Estimates, from a fitted model

Columns: ML-estimated formation energy [eV per atom]; ML-estimated characteristic Debye temperature [kelvin]; ML-estimated linear thermal expansion coefficient [10⁻⁶ K⁻¹]; ML-estimated thermal conductivity λ [W/(m K)]; ML-estimated bulk modulus [GPa]
In10S3, -0.31 162 20.7 16.1 41
Bi2O5, -0.82 310 5.9 5.9 110
Ni2SiSe4, -0.46 263 14.6 3.30 74
K(CO)2, -1.14 292 27.0 2.25 26
Ga7Cu3, -0.11 345 18.0 65 90
HfS, -1.60 342 8.5 22.7 150
PdBr, -0.36 158 25.9 8.1 32
TlCsTe2, -0.66 114 28.3 0.452 16
GaGe3Pd3, -0.45 283 14.0 21.9 120
Pr3VO7, -3.42 389 9.3 1.27 110
SrBr2O6 [C2/c], -0.82 254 32.6 1.63 33
Ho2SeS2, -2.33 256 8.5 3.31 67
Na2SnF6, -2.92 306 22.0 3.46 31
RbMgAs, -0.79 254 22.9 3.04 28
YbP3, -0.80 312 10.5 3.58 78
HfMgCo2, -0.27 388 10.2 39.8 140
Cu3Se4Rh, -0.26 214 9.6 4.62 68
Zr7P4, -1.31 357 9.5 6.2 140
Ca3YbBr9, -2.26 160 22.3 0.92 18
PF2, -2.13 205 31.3 2.82 9
Ag2CuBF7, -2.02 213 18.6 0.79 43
CoSe4S [Cmcm], -0.23 240 16.0 2.57 38
Sb8S9, -0.28 205 19.8 1.36 27
AsBe2 [P63/mmc], -0.11 490 14.0 24.4 90
Pr0.8Gd0.2GaO2.968, -3.07 483 9.2 3.43 170
PbIF7, -1.79 175 27.1 0.55 24
Fe0.16Ir0.84O2, -0.96 421 4.8 45.2 280
GaBrO, -1.71 230 16.1 4.62 29
Sc4N2Se3, -1.97 350 8.8 5.3 80
Ir0.9Nb0.1, -0.24 392 6.5 68 330
Cs3AlO3, -2.23 193 21.6 0.79 36
Y6ErRhO12, -3.55 476 9.2 2.11 160